Predictions of a model fitted to DFT for possibly hypothetical materials (not simulated directly):

Formula  Space group  Method  Electron work function [eV]
tetragonal Al₉Zn₃In₄P₁₂(101) surface  I4₁/amd  ML-r2SCAN+rVV10  4.51